Estimates only: a machine-learned model predicted what each named method would give, and no value below is a calculation or measurement. Some random noise has been added.

Our estimated r2SCAN estimate of the best-site segregation energy (interface minus semiconductor interior) for an interstitial vanadium atom at the plane of contact between YGe and Si(001) (remark: an idealized interface) is -0.62 eV.
Evaluating the total binding energy (neutral cluster relative to all its separate neutral parts, positive if bound) for the Si3V cluster in germanium with estimated HSE06 gives -0.28 eV.
Based on estimated r2SCAN+rVV10, the interfacial work of separation for V-ended aluminium diboride-type VB2(0001) covered first with 5.7e14 Mn atoms per square centimetre and then with Bi(0001) (remark: this method has passed no lab check, and failed one on pairs that react) is estimated at 2.20 J/m².
Note that the estimated r2SCAN+rVV10 work of separation (relaxed separated slabs minus the joined interface, per unit area, with the impurity on its preferred side) for the TiN(001)/MgO(110) (rock salt structure) stack with an amount of H equivalent to 0.12 ML between the layers (remark: this method failed a lab check: a work of adhesion's change between two substrates) is 1.40 J/m².
Going by estimated r2SCAN+rVV10, the relaxed adhesion energy (work per area to split the interface, minimized over which surface keeps the impurity) for rhombohedral perovskite-type LaAlO3(10-10) coated with Mo(110), with 0.60 ML of F at the boundary (remark: this method failed a lab check: a work of adhesion's change between two substrates) should be 1.8 J/m².
Within estimated HSE06, the neutral-state binding energy for a pair of adjacent defects in ZnS (F-43m) comprising an interstitial Al atom and an interstitial Nb atom comes to 2.48 eV.
Next is the 1NN complex of N substituting for O with a single Cr atom replacing Ti in rutile TiO2 (remark: all defects neutral), where estimated HSE06 puts the defect-defect binding energy at 1.9 eV.
Based on estimated r2SCAN, the bulk-to-interface transfer energy (dopant energy at the best interface site minus that in the semiconductor) for Ag at an interstitial site at the interface that Si(001) forms with YPb2 (remark: an idealized interface) is estimated at -2.0 eV.
Using estimated r2SCAN, we find that the segregation energy per dopant atom for an interface between amorphous In0.9P0.1O1.6 and Si(001) containing P at a site normally held by Si (remark: an idealized interface; a learned potential made the glass) is -0.8 eV.
Entry for Ge with the Cu interstitial sitting right next to Br substituting for Ge (remark: all defects neutral): estimated HSE06 pair binding energy = 1.71 eV.
The entry for the first-neighbour pair formed by C at a site normally held by Ge and the Br-on-Ge substitution in SiGe (F-43m) (remark: all defects neutral) records the estimated HSE06 defect-defect binding energy as 0.80 eV.
The estimated HSE06 result for the pairwise binding energy of a vacancy left by a missing O atom and Cu at a site normally held by Ti in adjacent positions in the TiO2 (P42/mnm) lattice (remark: all defects neutral) is about 3.9 eV.
This section concerns In(101) on Mo-ended cubic perovskite-type SrMoO3(001) with C at 3/4 monolayer coverage where the two meet (remark: this method has passed no lab check, and failed one on pairs that react), whose relaxed work of separation in estimated r2SCAN+rVV10 is 0.6 J/m².
We consider monolayer MoS2 with an extra Co atom on the monolayer sitting right next to substitutional Zr on the Mo site, for which the estimated HSE06 pair binding energy (neutral charge states, negative if unbound) is 2.02 eV.
Estimated r2SCAN+rVV10 | a layer of TiN(001) on a substrate of tungsten carbide-type TaN(10-10) with N at an areal density of 7.1 nm^-2 sandwiched between them (remark: this method has passed no lab check, and failed one on pairs that react) | work of separation (relaxed, with the impurity staying on whichever surface gives the lower energy) | 0.37 J/m2
Property: relaxed adhesion energy (work per area to split the interface, minimized over which surface keeps the impurity); system: the Cu(001)/TiSi-ended Mn5Si3-type Ti5Si3(10-11) stack with B at 4.9 atoms per nm² between the layers (remark: this method has passed no lab check, and failed one on pairs that react); estimated r2SCAN+rVV10 value: 3.2 J/m².
